Properties predicted by machine learning for materials that may not exist:

InS (Pnnm), interstitial F; an ML model of the study of a defect (r2SCAN, against HSE06's band edges) (remark: further charges may be stable); ΔH_f of the defect at E_F = E_VBM + E_g/2 in its most favorable growth limit: 1.01 eV
Y3InO6 (R-3), B incorporated on the O sublattice (B_{O}), in the growth that favours it most; ML-r2SCAN with HSE06 band edges (remark: further charges may be stable); formation energy with the Fermi level at midgap: 5.08 eV
Ba6SnNb4O18 (R-3m), F on O's site, in the growth that favours it most; ML-r2SCAN with HSE06 band edges (remark: further charges may be stable); formation energy with the Fermi level at midgap: -0.31 eV
silicon nitride (Si3N4) (P31c), interstitial Zn (Zn_{i}), in the growth that favours it most; ML-r2SCAN with HSE06 band edges (remark: further charges may be stable); formation energy with the Fermi level at midgap: 3.77 eV
La2Si2O7 (P21/c), interstitial Ga; an ML model of the study of a defect (r2SCAN, against HSE06's band edges) (remark: further charges may be stable); ΔH_f of the defect at E_F = E_VBM + E_g/2 in its most favorable growth limit: 2.54 eV
triclinic bismuth tantalate, interstitial H (H_{i}); an ML model of the study of a defect (r2SCAN, against HSE06's band edges) (remark: further charges may be stable); ΔH_f of the defect at E_F = E_VBM + E_g/2 in its most favorable growth limit: 0.36 eV
Gd4AlGaSb2O14 (Imma), Hf incorporated on the Ga sublattice (Hf_{Ga}); an ML model of the study of a defect (r2SCAN, against HSE06's band edges) (remark: further charges may be stable); ΔH_f of the defect at E_F = E_VBM + E_g/2 in its most favorable growth limit: -0.14 eV
Ca5As8 (C2/m), Ca monovacancy (V_{Ca}), in the growth that favours it most; ML-r2SCAN+rVV10 with HSE06 band edges (remark: further charges may be stable); formation energy with the Fermi level at midgap: 1.74 eV
HfZrN2IBr (P2), Sn incorporated on the N sublattice (Sn_{N}); an ML model of the study of a defect (r2SCAN+rVV10, against HSE06's band edges) (remark: further charges may be stable); ΔH_f of the defect at E_F = E_VBM + E_g/2 in its most favorable growth limit: 3.26 eV
Zn3Zr2TiN6 (P42/mbc), Co incorporated on the Zr sublattice (Co_{Zr}), in the growth that favours it most; ML-r2SCAN with HSE06 band edges (remark: further charges may be stable); formation energy with the Fermi level at midgap: 2.38 eV
FrAlTe2 (I-42d), interstitial Te, in the growth that favours it most; ML-r2SCAN+rVV10 with HSE06 band edges (remark: further charges may be stable); formation energy with the Fermi level at midgap: 1.08 eV
BaAlSbO5 (C2/c), Al vacancy, in the growth that favours it most; ML-r2SCAN with HSE06 band edges (remark: further charges may be stable); formation energy with the Fermi level at midgap: 4.41 eV
CaO (Fm-3m), Ce on Ca's site, in the growth that favours it most; ML-r2SCAN with HSE06 band edges (remark: further charges may be stable); formation energy with the Fermi level at midgap: -1.33 eV
BaAgScSe3 (P21/m), S on Se's site, in the growth that favours it most; ML-r2SCAN+rVV10 with HSE06 band edges (remark: further charges may be stable); formation energy with the Fermi level at midgap: 0.24 eV
CsSn2Br5 (I4/mcm), Br monovacancy (V_{Br}), in the growth that favours it most; ML-r2SCAN+rVV10 with HSE06 band edges (remark: further charges may be stable); formation energy with the Fermi level at midgap: 0.43 eV
enargite-type Cu3SbS4, native Cu interstitial (Cu_{i}), in the growth that favours it most; ML-r2SCAN with HSE06 band edges (remark: further charges may be stable); formation energy with the Fermi level at midgap: 1.16 eV
InGaAs2 (I-42d), Mg on In's site, in the growth that favours it most; ML-r2SCAN+rVV10 with HSE06 band edges (remark: further charges may be stable); formation energy with the Fermi level at midgap: 0.39 eV
Ga2Si2O7 (P21/c), antisite Ga on the Si sublattice (Ga_{Si}), in the growth that favours it most; ML-r2SCAN with HSE06 band edges (remark: further charges may be stable); formation energy with the Fermi level at midgap: 1.28 eV
TlGaO2 (P63/mmc), antisite Ga on the Tl sublattice (Ga_{Tl}), in the growth that favours it most; ML-r2SCAN with HSE06 band edges (remark: further charges may be stable); formation energy with the Fermi level at midgap: 1.87 eV
CdGeP2 (I-42d), Ge on Cd's site, in the growth that favours it most; ML-r2SCAN+rVV10 with HSE06 band edges (remark: further charges may be stable); formation energy with the Fermi level at midgap: 1.27 eV
monoclinic strontium metaniobate, Zr incorporated on the Nb sublattice (Zr_{Nb}), in the growth that favours it most; ML-r2SCAN with HSE06 band edges (remark: further charges may be stable); formation energy with the Fermi level at midgap: 0.09 eV
Cu2HgGeS4 (Pmn21), antisite Cu on the Ge sublattice (Cu_{Ge}), in the growth that favours it most; ML-r2SCAN with HSE06 band edges (remark: further charges may be stable); formation energy with the Fermi level at midgap: 1.44 eV
BaBi2O4 (C2/m), C incorporated on the O sublattice (C_{O}), in the growth that favours it most; ML-r2SCAN+rVV10 with HSE06 band edges (remark: further charges may be stable); formation energy with the Fermi level at midgap: 4.26 eV
Tb3ONSe2 (C2/m), S incorporated on the N sublattice (S_{N}), in the growth that favours it most; ML-r2SCAN with HSE06 band edges (remark: further charges may be stable); formation energy with the Fermi level at midgap: 0.10 eV
Cd3ZnSe4 (P-43m), antisite Se on the Cd sublattice (Se_{Cd}), in the growth that favours it most; ML-r2SCAN+rVV10 with HSE06 band edges (remark: further charges may be stable); formation energy with the Fermi level at midgap: 1.51 eV
Pb4ZrTi3O12 (I4mm), B on O's site, in the growth that favours it most; ML-r2SCAN with HSE06 band edges (remark: further charges may be stable); formation energy with the Fermi level at midgap: 3.33 eV
CaGa2SnAs4 (I-42m), S incorporated on the As sublattice (S_{As}); an ML model of the study of a defect (r2SCAN+rVV10, against HSE06's band edges) (remark: further charges may be stable); ΔH_f of the defect at E_F = E_VBM + E_g/2 in its most favorable growth limit: 1.05 eV
ScSiSe3 (R-3), Sn incorporated on the Se sublattice (Sn_{Se}), in the growth that favours it most; ML-r2SCAN+rVV10 with HSE06 band edges (remark: further charges may be stable); formation energy with the Fermi level at midgap: 2.52 eV
yttrium orthosilicate (Y2SiO5) (C2/c), interstitial Pt (Pt_{i}); an ML model of the study of a defect (r2SCAN, against HSE06's band edges) (remark: further charges may be stable); ΔH_f of the defect at E_F = E_VBM + E_g/2 in its most favorable growth limit: 3.82 eV
Cu3POSe3 (Cm), interstitial H (H_{i}); an ML model of the study of a defect (r2SCAN, against HSE06's band edges) (remark: further charges may be stable); ΔH_f of the defect at E_F = E_VBM + E_g/2 in its most favorable growth limit: 1.40 eV
potassium zinc fluoride (KZnF3) (Pnma), native F interstitial (F_{i}), in the growth that favours it most; ML-r2SCAN with HSE06 band edges (remark: further charges may be stable); formation energy with the Fermi level at midgap: 0.67 eV
SrAu2S2 (I41/amd), Na on Sr's site, in the growth that favours it most; ML-r2SCAN+rVV10 with HSE06 band edges (remark: further charges may be stable); formation energy with the Fermi level at midgap: -0.07 eV